Values estimated by a neural network for possibly hypothetical materials (not first-principles results)

We ran ML-HSE on a (105) slab of Y2PbTe4 [I-4m2] (from the bulk band edges) and found that its ionisation energy is 5.21 eV.

When a (1-10) slab of FeGa6Zn3YO15 [P-1] (from the bulk band edges) is calculated with ML-r2SCAN+U, the ionisation energy is 6.75 eV.

We ran ML-HSE on a (100) slab of FeCsO2 [P4_2/mnm] (from the bulk band edges) and found that its ionisation energy is 4.90 eV.

We ran ML-HSE on a (110) slab of TaWNaO6 [Pbcn] (from the bulk band edges) and found that its ionisation energy is 8.92 eV.

When the (310) surface of Cs7RbIn8O16 [Cm] (from the bulk band edges) is calculated with ML-r²SCAN, the ionisation energy is 4.23 eV.

When a (21-1) slab of LuFe7O12 [C2/c] (from the bulk band edges) is calculated with ML-HSE, the ionisation energy is 7.09 eV.

We ran ML-HSE on the (10-14) surface of CaZr4(PO4)6 [R-3] (from the bulk band edges) and found that its ionisation energy is 8.44 eV.

When a (001) slab of inverse spinel nickel aluminum oxide [Imma] (from the bulk band edges) is calculated with ML-HSE, the ionisation energy is 9.63 eV.

When a (0001) slab of VMgLiO4 [R-3m] (from the bulk band edges) is calculated with ML-r2SCAN+U, the ionisation energy is 6.68 eV.

We ran ML-HSE on a (100) slab of V2Ca2Se2O11 [P2_1/m] (from the bulk band edges) and found that its ionisation energy is 7.94 eV.

We ran ML-r²SCAN on a (110) slab of pyrochlore-type lanthanum zirconate (from the bulk band edges) and found that its ionisation energy is 5.48 eV.

We ran ML-HSE on a (211) slab of Zr2Dy2O7 pyrochlore (from the bulk band edges) (remark: 4f levels left out) and found that its ionisation energy is 6.08 eV.

When the (11-20) surface of Mg2SeTe [P3m1] (from the bulk band edges) is calculated with ML-HSE, the ionisation energy is 6.16 eV.

We ran ML-HSE on the (100) surface of Li2AsP [P21/c] (from the bulk band edges) and found that its ionisation energy is 3.78 eV.

When a (21-30) slab of LaS3H3 [P6_3/m] (from the bulk band edges) is calculated with ML-r²SCAN, the ionisation energy is 5.74 eV.

When a (100) slab of Ba5Ta2O11 [C2/c] (from the bulk band edges) is calculated with ML-HSE, the ionisation energy is 4.09 eV.

We ran ML-r²SCAN on a (010) slab of BiCaF5 [C2/c] (from the bulk band edges) and found that its ionisation energy is 7.76 eV.

When a (10-10) slab of MnY6Ge2S14 [P3] (from the bulk band edges) is calculated with ML-r²SCAN, the ionisation energy is 5.20 eV.

We ran ML-HSE on a (110) slab of ZnMgO2 [I-42d] (from the bulk band edges) and found that its ionisation energy is 6.84 eV.

We ran ML-HSE on a (130) slab of Ta2HfMnO8 [Cmmm] (from the bulk band edges) and found that its ionisation energy is 6.74 eV.

When a (100) slab of K2BeN4H8 [P-1] (from the bulk band edges) is calculated with ML-r²SCAN, the ionisation energy is 3.72 eV.

When the (010) surface of YRh3O6 [Imm2] (from the bulk band edges) is calculated with ML-HSE, the ionisation energy is 6.16 eV.

We ran ML-r2SCAN+U on a (103) slab of Co2Mg3O6 [I4/mmm] (from the bulk band edges) and found that its ionisation energy is 5.33 eV.

We ran ML-r2SCAN+U on a (010) slab of W4O24P5 [Cc] (from the bulk band edges) and found that its ionisation energy is 7.40 eV.